Formula & Space group & Method & Electronic polarizability [Å³ per formula unit] \\
\hline
B7S10 & R32 & ML-HSE & 46.4 \\
Cs4KLiAl2F12 & R-3m & ML-r²SCAN & 22.0 \\
Ca2(Se2O5)(SeO3) & P-1 & ML-r²SCAN & 20.2 \\
CrSnS3 & R-3 & ML-r2SCAN+rVV10 and HSE06 & 18.4 \\
YBi2O4Cl & P4/mmm & ML-HSE & 17.9 \\
Lu3AsN3 & C2/m & ML-r²SCAN & 19.8 \\
Sr4Sb2Te & I-42d & ML-r2SCAN and r2SCAN+rVV10 & 41.3 \\
AgP3Se6 & C2 & ML-r2SCAN and r2SCAN+rVV10 & 45.2 \\
AgGe2Br5 & C2/c & ML-HSE & 30.9 \\
Ta2Ir2InAs & I-42d & ML-r²SCAN & 22.9 \\
C22H30O6S2 & P-1 & ML-r²SCAN & 25.1 \\
Ba2TeCo2O7 & P-421m & ML-HSE & 22.1 \\
Y2P4O9 & P-3c1 & ML-r2SCAN+U and HSE06 & 23.8 \\
Rb3La2NdW6O24 & P3 & ML-HSE & 55.3 \\
HoSCl & Pmmn & ML-r2SCAN and r2SCAN+rVV10 & 9.8 \\
Cd2Si3O8 & P21/c & ML-HSE & 15.1 \\
NaAl(SeO4)2 & C2/m & ML-r2SCAN and HSE06 & 12.8 \\
Ca3Sc4O9 & R3 & ML-HSE & 23.6 \\
Ca2Ge3O8 & P21/c & ML-r²SCAN & 17.0 \\
Na3YB4As2O14 & P-1 & ML-HSE & 22.7 \\
Sr2Cu2TeOF2 & P4mm & ML-HSE & 18.4 \\
SrMnV2O8 & C2/m & ML-HSE & 20.5 \\
LiIrF6 & R-3 & ML-HSE & 7.8 \\
LaZrO2N & Pnma & ML-r²SCAN & 10.9 \\